Rough figures, taken from calculations and perturbed at random.

For Sb for Si in plane 5 (site 3, with 4 Si as neighbours) at a contact of amorphous Ti0.50Si0.50 on Si, wide sample 3, the segregation energy relative to the bulk expected from approximate r²SCAN (VASP, relaxed) is about -0.14 eV.
Approximate DFT (r2SCAN) three-dimensional migration energy for diffusion of interstitial Br in zinc-blende ZnSe (singly negative): about 0.3 eV.
Approximate hybrid DFT (HSE06) puts the binding energy of the complex (neutral defects, > 0 is attractive) for a complex of Cr at an interstitial site and Sn on a lattice site in silicon-I at about 0.5 eV.
The predicted (+3/+1) CTL above the VBM for a complex of O-site S and O-site Cl in monoclinic gallium(III) oxide, using approximate DFT (r2SCAN), is about 0.6 eV.
Q: What is the approximate r²SCAN+rVV10 with HSE06 band edges E$_c$(film) - E$_c$(substrate) for ZrGeO$_4$ (001) on top of GeAsSe (001)? A: about 1.34 eV.
Our approximate DFT (r2SCAN) estimate of the relative energy of the most stable configuration found at 4.03 Å separation (q = +3, closest pair set to zero) for Ti on In's site next to a vacancy of O in bixbyite In2O3 (Ia-3) is 0.22 eV.
The short answer is that the approximate PBE0 binding energy of the complex (Ge$_{\mathrm{Al}}$[−1] + Hf$_{\mathrm{Al}}$[+1] → (Ge$_{\mathrm{Al}}$-Hf$_{\mathrm{Al}}$)[0], > 0 is attractive) for Ge on Al's site next to Hf on Al's site in α-Al2O3 (R-3c) is about 1.07 eV.
Approximate DFT (r2SCAN) | F on O's site next to interstitial H in wurtzite ZnO (P63mc) (remark: F_O–H_i(+2) is lower with its parts further apart) | (+2/0) CTL above the VBM | about 1.28 eV
The approximate hybrid DFT (HSE06) prediction for the (+1/0) CTL below the CBM of a complex of the Zn vacancy and Zn-site Al in zinc-blende ZnSe (remark: the host may rearrange around Al_Zn–v_Zn(+1)) is about 2.27 eV.
With the approximate r²SCAN+rVV10 with HSE06 band edges functional, the E$_v$(bottom layer) - E$_v$(top layer) for a vertical Sb$_2$Te$_3$/WSi$_2$N$_4$ heterostructure of monolayers (remark: this method failed a lab check: barrier for holes) works out to about -0.75 eV.
If you need the relative energy of the most stable configuration found at 4.13 Å separation (q = 0, closest pair set to zero) for a complex of O-site N and O-site F in bixbyite indium(III) oxide (Ia$\bar{3}$, cubic), approximate DFT (r2SCAN) gives about 0.2 eV.
